Machine-learning estimates, not calculations

1. hexagonal C(0001) with a tetragonal WB(001) overlayer: ML-estimated r2SCAN+rVV10 work per unit area to separate the interface into two free surfaces 0.49 J/m2
2. Im-3m V(110) on Pm-3n Nb3Te(100): ML-estimated r2SCAN+rVV10 work per unit area to separate the interface into two free surfaces 4.13 J/m2
3. fcc Co(110) with a B20 PdGa(111) overlayer: ML-estimated r2SCAN+rVV10 work per unit area to separate the interface into two free surfaces 3.39 J/m2
4. P21/m NbSe3(001) on P63/mmc CrSb(0001): ML-estimated r2SCAN+rVV10 work per unit area to separate the interface into two free surfaces 1.67 J/m2
5. tetragonal Zr9S2(001) with an α-Po(100) overlayer: ML-estimated r2SCAN+rVV10 work per unit area to separate the interface into two free surfaces 3.18 J/m2
6. P4/mmm CoPt(001) on Cmcm ZrSi(010): ML-estimated r2SCAN+rVV10 work per unit area to separate the interface into two free surfaces 5.52 J/m2
7. R-3m RbDyO2(0001) on P21212 As2SO6(001): ML-estimated r2SCAN+rVV10 work per unit area to separate the interface into two free surfaces 0.39 J/m2
8. L12 ScRh3(111) with a hexagonal TaB2(0001) overlayer: ML-estimated r2SCAN+rVV10 work per unit area to separate the interface into two free surfaces 5.38 J/m2
9. tetragonal TaO2(110) with a fcc Al(111) overlayer: ML-estimated r2SCAN+rVV10 work per unit area to separate the interface into two free surfaces 1.55 J/m2
10. cubic GaAs(110) with a fluorite-type HgF2(110) overlayer: ML-estimated r2SCAN+rVV10 work per unit area to separate the interface into two free surfaces 2.02 J/m2
11. mullite-type Bi2Al4O9(010) with a rhombohedral CaSnF6(01-12) overlayer: ML-estimated r2SCAN+rVV10 work per unit area to separate the interface into two free surfaces 0.22 J/m2
12. rock-salt NiO(100) with a CrB-type TaB(001) overlayer: ML-estimated r2SCAN+rVV10 (remark: this method failed a lab check: work of separation) work per unit area to separate the interface into two free surfaces 2.29 J/m2
13. D0a TaNi3(001) with a cubic ZrN(100) overlayer: ML-estimated r2SCAN+rVV10 work per unit area to separate the interface into two free surfaces 2.97 J/m2
14. cation-ordered rock-salt Li3NbO4(100) with a tetragonal Ba3In2O6(001) overlayer: ML-estimated r2SCAN+rVV10 work per unit area to separate the interface into two free surfaces 0.99 J/m2
15. trigonal CaMg2As2(0001) with a CsCl-type YbPd(111) overlayer: ML-estimated r2SCAN+rVV10 (remark: this method failed a lab check: work of separation) work per unit area to separate the interface into two free surfaces 1.55 J/m2
16. Fm-3m Mg2Si(111) on P21/m PbTi3O7(100): ML-estimated r2SCAN+rVV10 work per unit area to separate the interface into two free surfaces 1.28 J/m2